Fr4BaFe3Cl12 (P-3m1)
functional: ML-r2SCAN+U+rVV10 and HSE06
electronic permittivity: 2.89

Sn<sub>3</sub>K<sub>8</sub>Cs<sub>4</sub>Cl<sub>18</sub> (P1, no. 1)
functional: ML-r2SCAN
shear modulus: 6.6 GPa

WSe<sub>2</sub> monolayer contacted by Cu(110)
functional: ML-r2SCAN+rVV10 with HSE06 band edges
remark: this method failed a lab check
electron barrier: 0.63 eV

LiFe6Ge6 (Immm), (010) surface
functional: ML-r2SCAN
work function: 4.30 eV

RuSrGeP (P4/nmm, no. 129)
functional: ML-r2SCAN
bulk modulus: 74 GPa

Pnma SrY2O4(100) on C2/c Ta2O5(100)
functional: ML-r2SCAN+rVV10 with HSE06 band edges
valence offset (film less substrate): 1.25 eV

ordered Mg<sub>0.5</sub>Hg<sub>0.5</sub>SiAs<sub>2</sub> (I-4, no. 82), chlorine interstitial
functional: an ML model of the study of a defect (r2SCAN, against HSE06's band edges)
remark: further charges may be stable
defect's formation energy in mid-gap, under the growth that favours it: 3.15 eV

Ag<sub>2</sub>GeS<sub>3</sub>(100) deposited on PrAlO<sub>3</sub>(10-14)
functional: ML-r2SCAN+rVV10
remark: this method failed a lab check
work of separation: 0.60 J/m²

Si16H16Cl2B4 (P-1)
functional: ML-r2SCAN+rVV10
mean electron effective mass: 1.02 m_e

CdAl2SiP4 (I-42m)
functional: ML-r2SCAN, quasi-harmonic to first order
mean linear thermal expansion at 300 K by r2SCAN: 4.3 10⁻⁶/K

GaP<sub>0.125</sub>As<sub>0.875</sub>/Al<sub>0.625</sub>Ga<sub>0.375</sub>P<sub>0.75</sub>Sb<sub>0.25</sub> interface, coherently strained to (001)-oriented Si
functional: ML-HSE06 + spin-orbit coupling
remark: this method failed a lab check
electron barrier from the first layer into the second: -0.21 eV

SrLaHfTaO7(010) surface (Imma, no. 74)
functional: ML-r2SCAN
ionization energy: 5.31 eV